Estimated by a model fitted to DFT

We ran ML-r2SCAN+rVV10 on a LiPd (10-10) (P-6m2)/Rh$_2$P (111) (Fm-3m) junction and found that its separation work is 2.71 J/m².

When Cmc21 Sr2Nb2O7(010) on P-4m2 Ga2AsP(112) [zincblende (110)] is calculated with ML-r2SCAN+rVV10, the separation work is 0.92 J/m².

We ran ML-r2SCAN+rVV10 on Pmn21 Ag3PS4(100) on F-43m Li2AgSb(110) and found that its separation work is 0.99 J/m².

When a CoPt (101) (P4/mmm)/BaPdS$_2$ (110) (Cmcm) junction is calculated with ML-r2SCAN+rVV10 (remark: this method failed a lab check: work of separation), the separation work is 1.44 J/m².

We ran ML-r2SCAN+rVV10 on a Cs$_2$ZrCl$_6$ (111) (Fm-3m)/ZnS (111)B (F-43m) junction and found that its separation work is 0.44 J/m².

When P63/mmc MoSe2(0001) on R-3m RbTmO2(0001) is calculated with ML-r2SCAN+rVV10, the separation work is 0.35 J/m².

When Fm-3m Rb2Te(110) on Cmcm Al2TiO5(010) is calculated with ML-r2SCAN+rVV10, the separation work is 0.52 J/m².

When a Fe$_4$N (100) (Pm-3m)/Pt (110) (Fm-3m) junction is calculated with ML-r2SCAN+rVV10, the separation work is 5.9 J/m².

We ran ML-r2SCAN+rVV10 on a NaNO$_3$ (11-20) (R-3c)/CaZn$_2$P$_2$ (0001) (P-3m1) junction and found that its separation work is 0.44 J/m².

When a ScGe$_2$ (021) (Cmcm)/Au (111) (Fm-3m) junction is calculated with ML-r2SCAN+rVV10, the separation work is 2.14 J/m².

When Pm-3m PdCu3(110) on Pna21 LiB3O5(100) is calculated with ML-r2SCAN+rVV10 (remark: this method failed a lab check: work of separation), the separation work is 0.8 J/m².

When a RhTe (10-10) (P6$_3$/mmc)/YSi$_2$ (10-10) (P6/mmm) junction is calculated with ML-r2SCAN+rVV10, the separation work is 1.63 J/m².

We ran ML-r2SCAN+rVV10 on a Nb$_5$Se$_4$ (100) (I4/m)/HfC (100) (Fm-3m) junction and found that its separation work is 0.82 J/m².

We ran ML-r2SCAN+rVV10 on a P$_2$O$_5$ (100) (Pnma)/HfGeTe$_4$ (010) (Cmc2$_1$) junction and found that its separation work is 0.13 J/m².

When a Nb$_3$Sn (100) (Pm-3n)/InP (100) (F-43m) junction is calculated with ML-r2SCAN+rVV10 (remark: this method failed a lab check: work of separation), the separation work is 3.06 J/m².

We ran ML-r2SCAN+rVV10 on an YRh$_2$ (100) (Fd-3m)/Lu (10-10) (P6$_3$/mmc) junction and found that its separation work is 4.05 J/m².